ML-HSE06 on a learned potential's paths predicts that vacancy-mediated Po self-diffusion in CsErPo2 [No. 194] (ion charge: -2, path: the easiest) has a migration energy barrier of 1.3 eV.
ML-r²SCAN+rVV10 gives amorphous La–Si–Hf–Ta–O (22.7 at.% La, 7.3 at.% Si, 3.7 at.% Hf, 2.9 at.% Ta and 63.4 at.% O) (remark: a learned potential made the glass) a dens. of 6.2 g/cm3.
ML-r²SCAN+rVV10 predicts that LaO6SbZr [No. 149] has an E_f of -3.0 eV per atom.
ML-r2SCAN gives platinum titanium silicide (Pt2TiSi) [No. 63] a plasma frequency of 3.3 eV.
ML-r2SCAN gives aluminum indium tungsten sulfide (Al4In2WS12) [No. 148] an ε_inf of 9.
ML-r2SCAN gives sodium tungsten oxide (Na2W3O10) [No. 147] a total (electronic + ionic) dielectric constant of 24.
ML-r²SCAN+rVV10 with HSE06 band edges predicts that β′-TaRu (101) on rhombohedral GeSb2Te4 (0001) (remark: this method failed a lab check) has an electron Schottky barrier of 0.0 eV.
ML-r²SCAN+rVV10 with HSE06 band edges predicts that Au (111) on a zircon-structured YPO4 (100) substrate has an electron Schottky barrier of 4.3 eV.
ML-r²SCAN+rVV10 predicts that C21H12BrN3O [No. 2] has an estimated Eg of 2.0 eV.
ML-r²SCAN+rVV10 gives Ag2CdSnO3S [R32] a Tr(κL)/3 of the isotopically pure material at 300 K (BTE, r2SCAN functional) of 0.8 W m⁻¹ K⁻¹.
ML-r2SCAN gives lanthanum bismuth gallium oxide (La3Bi2Ga3O12) [No. 230] an E_f of -2.5 eV per atom.
ML-r²SCAN+rVV10 predicts that calcium lead fluoride (Ca2PbF6) [No. 139] has a CBM effective mass of 0.9 m_e.